Machine-learning estimates:

[ML-r2SCAN + spin-orbit coupling] BiRh3O6 [C2/m, #12]: spin splitting of the conduction band = 0.0 meV
[ML-r2SCAN + spin-orbit coupling] Ca4BiSbS [I4mm]: spin splitting of the conduction band = 0.0 meV
[ML-r2SCAN + spin-orbit coupling] YVI2Bi2 [Pmn21, #31]: spin splitting of the conduction band = 29.0 meV
[ML-r2SCAN + spin-orbit coupling] K3(HSeO4)(SeO4) [P21/m, #11]: spin splitting of the conduction band = 0.0 meV
[ML-r2SCAN + spin-orbit coupling] SrB2O2(OH)4 [C2/c]: spin splitting of the conduction band = 0.0 meV
[ML-r2SCAN + spin-orbit coupling] K2TcH9 [P42/m, #84]: spin splitting of the conduction band = 0.0 meV
[ML-r2SCAN + spin-orbit coupling] LiAg2AsO4 [I-4, #82]: spin splitting of the conduction band = 0.0 meV
[ML-r2SCAN + spin-orbit coupling] SrI2·2H2O [C2/c, #15]: spin splitting of the conduction band = 0.0 meV